Rough figures, taken from calculations and perturbed at random

C (Fd-3m), one Mg atom in place of a host C atom adjacent to S on the C sublattice by approximate HSE06 => transition level for +1/0 relative to the VBM 0.93 eV
monoclinic ZrO2, Hf atom occupying a Zr site paired with Y at a Zr site by approximate HSE06 => E_C − ε(+1/0) 4.83 eV
α-quartz SiO2 (P3221), Hf on Si's site next to a vacancy of O by approximate HSE06 (remark: at or just beyond a band edge in HSE06) => ε(-1/-2) − E_V 7.65 eV
rutile GeO2, nearest-neighbor pair of substitutional nitrogen on the oxygen sublattice and a N_O substitution by approximate HSE06 (remark: the host may rearrange around N_O–N_O(+4)) => transition level below conduction band (+4/+3) 2.82 eV